Machine-learning estimates for real and hypothetical materials (not simulated directly).

CrS2Sb9 (space group C2)
functional: ML-DFT (r2SCAN)
remark: without LO-TO splitting
highest optical phonon frequency at Γ: 264 1/cm

C8H22Al2F2Zr2O8P2 (space group P-1)
functional: ML-r²SCAN+rVV10
remark: without LO-TO splitting
highest optical phonon frequency at Γ: 3258 1/cm

Hf7TiN4O10 (space group I-42m)
functional: ML-hybrid DFT (HSE06)
remark: without LO-TO splitting
highest optical phonon frequency at Γ: 824 1/cm

Ag2FeNpO6 (space group R-3c)
functional: ML-r²SCAN+U
remark: without LO-TO splitting
highest optical phonon frequency at Γ: 714 1/cm

Na2ZnGeS4 (space group I-42m)
functional: ML-hybrid DFT (HSE06)
remark: without LO-TO splitting
highest optical phonon frequency at Γ: 397 1/cm

Pt3Ag (space group Cmmm)
functional: ML-DFT (r2SCAN)
remark: without LO-TO splitting
highest optical phonon frequency at Γ: 206 1/cm

RbGaO2 (space group I4/mcm)
functional: ML-DFT (r2SCAN)
remark: without LO-TO splitting
highest optical phonon frequency at Γ: 734 1/cm

BaSrTi2O6 (space group P4/mmm)
functional: ML-r²SCANh
remark: without LO-TO splitting
highest optical phonon frequency at Γ: 721 1/cm

Ta3Nb3Cu17AgSe4S20 (space group P-42m)
functional: ML-r²SCAN+rVV10
remark: without LO-TO splitting
highest optical phonon frequency at Γ: 440 1/cm

SmAu3O6 (space group C2/c)
functional: ML-PBEsol+U
remark: without LO-TO splitting
highest optical phonon frequency at Γ: 691 1/cm

AgTaO3 (space group Cm)
functional: ML-DFT (r2SCAN)
remark: without LO-TO splitting
highest optical phonon frequency at Γ: 884 1/cm

YAl4BN6 (space group C2/m)
functional: ML-DFT (r2SCAN)
remark: without LO-TO splitting
highest optical phonon frequency at Γ: 1083 1/cm

Cd2AuAlS4 (space group I-42m)
functional: ML-DFT (r2SCAN)
remark: without LO-TO splitting
highest optical phonon frequency at Γ: 423 1/cm

Ac4Co2Si6O21 (space group Pnma)
functional: ML-DFT (r2SCAN)
remark: without LO-TO splitting
highest optical phonon frequency at Γ: 1116 1/cm

ZnGaAlTe4 (space group I-4)
functional: ML-DFT (r2SCAN)
remark: without LO-TO splitting
highest optical phonon frequency at Γ: 309 1/cm

VCo2PC2O12 (space group P42nm)
functional: ML-PBEsol+U
remark: without LO-TO splitting
highest optical phonon frequency at Γ: 1460 1/cm

U6Mn3CrN13 (space group Pmmm)
functional: ML-DFT (r2SCAN)
remark: without LO-TO splitting
highest optical phonon frequency at Γ: 668 1/cm

Cs2LiPb2Cl9 (space group Pm)
functional: ML-r²SCAN+rVV10
remark: without LO-TO splitting
highest optical phonon frequency at Γ: 333 1/cm

Fe15Ni (space group Pm-3m)
functional: ML-DFT (r2SCAN)
remark: without LO-TO splitting
highest optical phonon frequency at Γ: 308 1/cm

VZnSbO6 (space group P42/mnm)
functional: ML-hybrid DFT (HSE06)
remark: without LO-TO splitting
highest optical phonon frequency at Γ: 836 1/cm

CdZn15Nb8N24 (space group P1)
functional: ML-DFT (r2SCAN)
remark: without LO-TO splitting
highest optical phonon frequency at Γ: 847 1/cm

LiNiSn2Se6 (space group Cc)
functional: ML-HSEsol
remark: without LO-TO splitting
highest optical phonon frequency at Γ: 310 1/cm

NdOBr (space group Pna21)
functional: ML-DFT (r2SCAN)
remark: without LO-TO splitting
highest optical phonon frequency at Γ: 504 1/cm

BeS (space group Fm-3m)
functional: ML-hybrid DFT (HSE06)
remark: without LO-TO splitting
highest optical phonon frequency at Γ: 277 1/cm